# Approximate values from a learned model for materials that may not exist

ML-r2SCAN run on (132) Ag2CaGaZn surface [#44] finished: WF = 3.78 eV
ML-r2SCAN run on F8Fr2Sb [#12] finished: hole effective mass = 16.4 m0
ML-r2SCAN run on non-crystalline SiO2-SrO-La2O3 (molar ratio 64.6:34.3:1) (remark: a learned potential made the glass) finished: ΔEf = -3.09 eV atom⁻¹
ML-r2SCAN run on Ba4SrGa5In [P-6m2] finished: incompressibility = 31.1 GPa